Estimates for ideal, clean interfaces

ML-r2SCAN+rVV10 gives C2/m TiO(001) on I41/amd YSi2(103) a work of separation of 2.03 J/m².
ML-r2SCAN+rVV10 gives orthorhombic barium iodide (001)/cubic carbon(111) a work of separation of 0.55 J/m².
ML-r2SCAN+rVV10 predicts that tetragonal niobium phosphide (001)/fluorite-type PtIn<sub>2</sub>(110) has a work of separation of 3.2 J/m².
ML-r2SCAN+rVV10 gives cubic PdCu<sub>3</sub>(100)/cubic rubidium hexachlorostannate (111) (remark: this method failed a lab check: work of separation) a work of separation of 1.04 J/m².
ML-r2SCAN+rVV10 predicts that tetragonal tungsten disilicide (001)/hexagonal technetium(10-10) has a work of separation of 4.75 J/m².
ML-r2SCAN+rVV10 gives cubic iron(110)/cubic mercuric fluoride (110) (remark: this method failed a lab check: work of separation) a work of separation of 2.59 J/m².
ML-r2SCAN+rVV10 gives Fm-3m Ni(100) on P63/mmc InSe(0001) (remark: this method failed a lab check: work of separation) a work of separation of 1.34 J/m².
ML-r2SCAN+rVV10 gives tetragonal Cs<sub>2</sub>HgO<sub>2</sub>(001)/L-Mg<sub>2</sub>NF(001) a work of separation of 0.75 J/m².
ML-r2SCAN+rVV10 gives body-centered cubic lithium(110)/orthorhombic cobalt digermanide (111) a work of separation of 2.04 J/m².
ML-r2SCAN+rVV10 predicts that P6/mmm NbB2(10-11) on P4/nmm PrOCl(001) (remark: this method failed a lab check: work of separation) has a work of separation of 0.45 J/m².
ML-r2SCAN+rVV10 gives hexagonal tantalum diboride (0001)/cubic strontium chloride (111) (remark: this method failed a lab check: work of separation) a work of separation of 0.67 J/m².
ML-r2SCAN+rVV10 gives Cu3Au-type NbIr<sub>3</sub>(110)/cubic MgAu(111) a work of separation of 3.86 J/m².
ML-r2SCAN+rVV10 predicts that Fm-3m NbC(100) on P6422 TaSi2(0001) has a work of separation of 2.44 J/m².
ML-r2SCAN+rVV10 predicts that P6/mmm ScB2(10-11) on I41md NbAs(001) has a work of separation of 3.7 J/m².
ML-r2SCAN+rVV10 gives monoclinic zirconium tritelluride (10-1)/hexagonal cadmium(10-10) a work of separation of 0.78 J/m².
ML-r2SCAN+rVV10 gives an yttrium(0001)/N-terminated tungsten carbide-type tantalum nitride (10−12) stack (remark: this method has passed no lab check, and failed one on pairs that react) a work of separation of 3.93 J/m².
ML-r2SCAN+rVV10 predicts that cubic indium arsenide (110)/tetragonal dysprosium oxytelluride (103) has a work of separation of 0.55 J/m².
ML-r2SCAN+rVV10 predicts that cubic germanium(110)/cubic copper tantalum sulfide (110) has a work of separation of 0.99 J/m².
ML-r2SCAN+rVV10 gives β-BiF<sub>3</sub>(010)/hexagonal gallium nitride (10-10) a work of separation of 1.14 J/m².
ML-r2SCAN+rVV10 predicts that cubic BaNbO<sub>3</sub>(100)/cubic vanadium nitride (100) has a work of separation of 2.83 J/m².
ML-r2SCAN+rVV10 predicts that anti-ThCr2Si2-type Gd<sub>2</sub>BiO<sub>2</sub>(103)/hexagonal titanium diboride (0001) has a work of separation of 3.07 J/m².
ML-r2SCAN+rVV10 gives I4/mmm La2BiO2(101) on P4/mbm YB4(100) a work of separation of 2.18 J/m².
ML-r2SCAN+rVV10 predicts that tetragonal CoPt(100)/monoclinic Sr<sub>2</sub>Ru<sub>3</sub>O<sub>10</sub>(10-1) has a work of separation of 3.35 J/m².
ML-r2SCAN+rVV10 gives cubic Ir<sub>3</sub>Ge<sub>7</sub>(100)/cubic cesium fluoride (100) (remark: this method failed a lab check: work of separation) a work of separation of 0.47 J/m².
ML-r2SCAN+rVV10 gives cubic copper niobium selenide (110)/orthorhombic bismuth sulfide (100) a work of separation of 0.48 J/m².
ML-r2SCAN+rVV10 gives Pm-3m Pd3Sn(111) on Fm-3m Rh(111) a work of separation of 3.63 J/m².
ML-r2SCAN+rVV10 predicts that P-4m2 HgCdTe2(001) [zincblende (100)] on Fm-3m Xe(100) has a work of separation of 0.15 J/m².
ML-r2SCAN+rVV10 gives tetragonal dimolybdenum nitride (100)/face-centered cubic palladium(110) a work of separation of 3.68 J/m².
ML-r2SCAN+rVV10 predicts that tetragonal Hf<sub>2</sub>Ge(211)/cubic LaMg<sub>2</sub>(110) has a work of separation of 2.21 J/m².
ML-r2SCAN+rVV10 gives tetragonal tin(101)/tetragonal PaAs<sub>2</sub>(001) a work of separation of 1 J/m².
ML-r2SCAN+rVV10 gives face-centered cubic actinium(111)/hexagonal scandium diboride (0001) a work of separation of 3.73 J/m².
ML-r2SCAN+rVV10 predicts that orthorhombic yttrium monosilicide (111)/cubic cadmium telluride (110) (remark: this method failed a lab check: work of separation) has a work of separation of 0.93 J/m².